Q: What does ML-r2SCAN give for Al3 Fe5 Ge2 (space group Cmcm, #63)?
A: The permittivity at 633 nm (ε1) is 2.2.

Task: estimate the ML-r2SCAN result for Co4 In2 Ni1 Zn1 (space group P4/mmm, #123).
Answer: permittivity at 633 nm (ε1) -5.3

Q: What does ML-r2SCAN give for Al2 W1 Zn1 (space group I4/mmm, #139)?
A: The permittivity at 633 nm (ε1) is 21.9.

Q: What does ML-r2SCAN give for La4AgGeO (space group Cmcm)?
A: The permittivity at 633 nm (ε1) is -0.6.

Q: What does ML-r2SCAN give for As1 B4 Mn6 N9 Se3 (space group Cmmm, #65)?
A: The permittivity at 633 nm (ε1) is 6.4.

Task: estimate the ML-r2SCAN result for Co1 La6 Pb2 (space group Fm-3m, #225).
Answer: permittivity at 633 nm (ε1) 2.9

Q: What does ML-r2SCAN give for CaCu3Zn2 (space group P6/mmm)?
A: The permittivity at 633 nm (ε1) is -15.2.

Q: What does ML-r2SCAN give for SrRhPdPb2 (space group I-4m2)?
A: The permittivity at 633 nm (ε1) is -2.0.

Q: What does ML-r2SCAN give for Ga3 Mg1 Pd4 (space group R-3m, #166)?
A: The permittivity at 633 nm (ε1) is -7.6.

Task: estimate the ML-r2SCAN result for Y7Sc2Ni4Pb4C4 (space group Immm).
Answer: permittivity at 633 nm (ε1) 4.2

Task: estimate the ML-r2SCAN result for Au3 Bi1 (space group Pmmn, #59).
Answer: permittivity at 633 nm (ε1) -10.9

Q: What does ML-r2SCAN give for Sr4Cu3Rh (space group Pmm2)?
A: The permittivity at 633 nm (ε1) is -3.7.

Q: What does ML-r2SCAN give for CrGaFe2N (space group P4/mmm)?
A: The permittivity at 633 nm (ε1) is 3.7.

Q: What does ML-r2SCAN give for Y6As3SbSe2 (space group C2/m)?
A: The permittivity at 633 nm (ε1) is 7.2.

Task: estimate the ML-r2SCAN result for In3 La1 Mg2 (space group Cm, #8).
Answer: permittivity at 633 nm (ε1) -5.5

Task: estimate the ML-r2SCAN result for SrSc2Ge (space group P21/m).
Answer: permittivity at 633 nm (ε1) 2.8